Estimates, from a fitted model

Input parameters for KLiSeO4: ML-estimated elastic constant C12 = 32.2 gigapascals

Table 1. Selected properties of Zn0.4Fe2.6O4. ML-estimated stiffness coefficient C12: 146 gigapascals

For InV$_{3}$: ML-estimated second-order elastic constant C12 ≈ 87 GPa